Estimates only: a machine-learned model predicted what each named method would give, and no value below is a calculation or measurement. Some random noise has been added.

Going by ML-predicted r2SCAN+rVV10, the work of separation for RuAl(110) deposited over 9.1e14 S atoms per square centimetre on YOF(0001) (rhombohedral oxyfluoride structure) (remark: this method failed a lab check: a work of adhesion's change between two substrates) should be 0.3 J/m2.
With the ML-predicted r2SCAN+rVV10 functional, the work of separation (relaxed separated slabs minus the joined interface, per unit area, with the impurity on its preferred side) for the Cu3Au(111)/Co-ended FeSi-type CoSi(111) interface after the addition of 1.3e15 atoms/cm² of N (remark: this method has passed no lab check, and failed one on pairs that react) works out to about 1.3 J/m2.
As for Co(0001)/rock salt-type TiN(110) with S at a coverage of 1/4 ML between film and substrate (remark: not checked against measurements), the interfacial work of separation with ML-predicted r2SCAN comes out at about 1.6 J/m².
Here the relaxed separation energy per unit area for the Re(0001)-on-ZrO2(-111) (baddeleyite structure) interface carrying 0.95 ML of B (remark: this method failed a lab check: a work of adhesion's change between two substrates) is given by ML-predicted r2SCAN+rVV10 as 1.5 J/m².
The film-substrate work of separation (including relaxation, with the impurity remaining on the surface where it is more stable) for the Au(111)/fluorite-type NiSi2(110) boundary decorated with 7.3 atoms of B per square nanometre (remark: this method has passed no lab check, and failed one on pairs that react), according to ML-predicted r2SCAN+rVV10, is about 1.97 J/m².
Turning to Ag(001) on wurtzite-type ZnO(10-10) with N at a dose of 5.0e14 cm^-2 trapped beneath the film (remark: not checked against measurements), the ML-predicted r2SCAN relaxed separation energy per unit area amounts to 0.05 J/m2.
